Estimates, from a fitted model

For each compound: ML-estimated incompressibility [GPa]; ML-estimated formation energy [eV/at.]; ML-estimated melting point [K]
BaFe2Sb2 is 56, -0.44, 1466
BrFNi is 34.1, -1.42, 1126
C2Co4Mg2O15Si2 is 122, -2.14, 1418
tetragonal CuSi2Tb (space group P4/nmm, No. 129) is 106, -0.62, 1515
Be2InLu is 91, -0.30, 1575
Au2Y is 109, -0.81, 1808
Fe4P12Rb is 134, -0.44, 1424
Bi3Cd2Pr is 48.8, -0.44, 891
Ir5Rh4 is 313, -0.02, 2315
Fe4P12Sr is 146, -0.53, 1522
NaAl0.8Fe0.2Si2O6 is 126, -3.03, 1514
Cl8Cr3 is 20.1, -1.41, 833
Ba0.95Sr0.05NdFeCuO5.08 is 110, -2.44, 1748
FeNd2O7Ta is 175, -3.18, 2113
CeGa4 is 78, -0.50, 1189
As2Cr is 121, -0.22, 1324
Al4Ce is 78, -0.39, 1493
Br9Sb2Tl3 is 16.5, -0.77, 634
CoCuO8S3 is 37.9, -1.26, 737
K3ScBr6 is 14.5, -2.02, 919
Os0.8Pd2.2As is 191, -0.21, 1330
Yb0.9La0.1 is 17.7, -0.07, 1077
CRhSb is 161, 0.16, 1331
Sr3Ti2Ni5Ge6O24 is 107, -2.22, 1647
Si0.5As0.5B6 is 155, -0.19, 2088
orthorhombic BIr (space group Pnma, No. 62) is 279, -0.23, 1884
TeGe2 is 36.0, -0.07, 826
Cs4P3Se14 is 11.4, -0.64, 762
Sm0.96Ce0.04Tl is 53, -0.51, 1442
Cr10Mo2Tb is 181, 0.07, 1851
KLa2MnSb3 is 33.1, -0.96, 1419
Bi2FeS4 is 40.0, -0.42, 1079